Compound, Symmetry, System, Functional, E_form [eV]
sodium gallium fluoride (Na2GaF5), #63, "neutral Na monovacancy (V_Na), Na-rich chemical potentials", ML-DFT-r2SCAN, 7.22
La3Ru4Al4 intermetallic, #71, "neutral Ru monovacancy (V_Ru), Ru-rich chemical potentials", ML-DFT-r2SCAN, 0.69
cadmium molybdenum selenide (Cd3MoSe6), #14, "neutral Se monovacancy (V_Se), Se-rich chemical potentials", ML-DFT-r2SCAN, 1.19
Ga5Pd5Pt3Rh3 intermetallic, #55, "neutral Ga monovacancy (V_Ga), Ga-rich chemical potentials", ML-DFT-r2SCAN, 2.72
Bi3Ir3O11, Pn-3, "neutral O vacancy, O-rich", ML-DFT-r2SCAN, 2.32
BeCdGe2P4, #2, "neutral Cd monovacancy (V_Cd), Cd-rich chemical potentials", ML-DFT-r2SCAN, 2.76
ZrAg4Sn intermetallic, #216, "neutral Zr monovacancy (V_Zr), Zr-rich chemical potentials", ML-DFT-r2SCAN, 0.59
dysprosium scandium boride (DyScB2), #62, "neutral Dy monovacancy (V_Dy), Dy-rich chemical potentials", ML-DFT-PBEsol, 3.51